Surrogate-model predictions

formula, space group, system, method, remark, result
wurtzite GaN, P63mc, F at a N site paired with a Li interstitial, surrogate HSE06, -, binding energy evaluated at mid-gap -1.01 eV
β-Si3N4, -, Li_Si-Sn_Si pair, estimated HSE06, shallow levels aren't counted, ε(+1/0) measured down from the conduction band edge 5.43 eV
zinc-blende InP, -, interstitial F next to interstitial H, ML-HSE06, -, binding energy in the neutral charge state 2.02 eV
bulk 2H-WS2, -, Br_S-C_S pair, ML-predicted HSE06, shallow levels aren't counted, transition level above valence band (0/-1) 0.88 eV
rhombohedral LaAlO3, -, Ge_La substitution paired with Hf in place of one La atom, ML-estimated HSE06, -, binding energy of the neutral pair 2.08 eV
tetragonal SrTiO3, I4/mcm, 1NN complex of Ca substituting for Sr with Mg occupying one Sr site, estimated HSE06, -, pair binding energy at total charge 0 -0.11 eV
zinc-blende SiGe, -, "one Mg atom in place of a host Ge atom as a nearest neighbour of the Cu-on-Si substitution, an ordered alloy", ML-predicted HSE06, -, neutral binding energy 1.19 eV
4H-SiC, P63mc, complex of interstitial F and a Mn atom at an interstitial site, ML-estimated HSE06, shallow levels aren't counted, depth of the +2/+1 level below the CBM 2.56 eV
wurtzite AlN, P63mc, C-on-N substitution directly beside the Mn-on-Al substitution, ML-HSE06, -, energy released by the reaction C_N(-1) + Mn_Al(0) → C_N–Mn_Al(-1) 0.71 eV
alpha-quartz GeO2, -, W atom occupying a Ge site paired with a missing O atom, estimated HSE06, -, binding energy in the neutral charge state 0.59 eV
"Hf0.5Zr0.5O2 in hafnia's polar orthorhombic form, with Hf and Zr in alternate (001) planes", -, "Sr atom occupying a Zr site next to an extra, interstitial Fe atom", ML-estimated HSE06, shallow levels aren't counted, ε(+3/+2) above the valence band maximum 0.48 eV
diamond, -, Cu interstitial beside a B_C substitution, ML-predicted HSE06, shallow levels aren't counted, 0/-1 thermodynamic level (from VBM) 4.76 eV
alpha-Al2O3, R-3c, nearest-neighbour pair of the N-on-O substitution and Cl at an interstitial site, ML-estimated HSE06, -, binding energy with the Fermi level at the valence band's top -0.21 eV
bixbyite In2O3, -, Ca substituting for In directly beside substitutional Zn on the In site, ML-estimated HSE06, -, charge-conserving binding energy for Ca_In(0) + Zn_In(+1) → Ca_In–Zn_In(+1) 1.09 eV
HfO2, Pca21, Mn in place of one Hf atom next to a C_i interstitial, ML-estimated HSE06, shallow levels aren't counted, ε(-4/-5) referenced to the valence band edge 5.16 eV
zinc-blende BAs, -, Ga atom occupying a B site next to interstitial H, ML-HSE06, -, fixed-charge binding energy (q = 0) 0.06 eV